Q: What does ML-HSE06 give for the (221) facet of KNaMnO<sub>2</sub> [C2/m] (from the bulk band edges)?
A: The ionisation energy is 2.95 eV.

Task: estimate the ML-r2SCAN result for the (101) facet of AgCd<sub>2</sub>InS<sub>4</sub> [I-42m] (from the bulk band edges).
Answer: ionisation energy 6.03 eV

Task: estimate the ML-HSE06 result for the (11-21) facet of CaCuP [P6<sub>3</sub>/mmc] (from the bulk band edges).
Answer: ionisation energy 3.17 eV

Q: What does ML-HSE06 give for the (001) facet of AgGa(SO<sub>4</sub>)<sub>2</sub> [C2/m] (from the bulk band edges)?
A: The ionisation energy is 6.71 eV.

Q: What does ML-HSE06 give for the (201) facet of CaY<sub>2</sub>Po<sub>4</sub> [C2/m] (from the bulk band edges)?
A: The ionisation energy is 5.13 eV.

Task: estimate the ML-r2SCAN result for the (11-20) surface of Ba3SeIrO6 [R-3c] (from the bulk band edges).
Answer: ionisation energy 2.18 eV

Q: What does ML-r2SCAN give for the (0001) facet of BiTiNbO<sub>6</sub> [P-31c] (from the bulk band edges)?
A: The ionisation energy is 4.96 eV.

Q: What does ML-r2SCAN give for the (102) facet of ordered MgSe<sub>0.5</sub>S<sub>0.5</sub> [I-42d] (from the bulk band edges)?
A: The ionisation energy is 6.59 eV.